Q: What does ML-DFT (r2SCAN) give for Ba2Mg(PO4)2 [P21/c]?
A: The valence-band hole effective mass is 14.6 m₀.

Q: What does ML-r²SCAN+rVV10 give for CsGaTl2Cl8 [R-3]?
A: The valence-band hole effective mass is 5.9 m₀.

Task: estimate the ML-r²SCAN+U result for Rb6Mn2ZrO2F10 [I4/mmm].
Answer: valence-band hole effective mass 8.7 m₀

Task: estimate the ML-r²SCAN+rVV10 result for C5H9N9O2Pd [P-1].
Answer: valence-band hole effective mass 7.5 m₀

Q: What does ML-r²SCAN+rVV10 give for TcGa2Sn [P21/c]?
A: The valence-band hole effective mass is 0.52 m₀.

Task: estimate the ML-r²SCAN+rVV10 result for Sr2ScAgTe4 [C2/m].
Answer: valence-band hole effective mass 0.41 m₀

Q: What does ML-r²SCAN+rVV10 give for AgSe3SrY [P321]?
A: The valence-band hole effective mass is 0.78 m₀.

Task: estimate the ML-DFT (r2SCAN) result for AcH6NaSr [P3].
Answer: valence-band hole effective mass 1.59 m₀

Q: What does ML-r²SCAN+rVV10, without spin-orbit coupling, averaged at 300 K, over all directions give for CuRbS3Th [Cmcm]?
A: The average hole effective mass is 2.15 m₀.

Task: estimate the ML model of a calculation of effective masses (r²SCAN on HSE06's structure, without spin-orbit coupling) result for NiO6SrY2 [R-3].
Answer: average hole effective mass 2.49 m₀

Task: estimate the ML-DFT (r2SCAN) result for B4Gd3Mg4O24Sb3Sr2 [Ama2].
Answer: valence-band hole effective mass 11.0 m₀

Task: estimate the ML-r²SCAN+rVV10 result for Ca3Ga4Rb6S22Si2Th3 [P2/m].
Answer: valence-band hole effective mass 3.3 m₀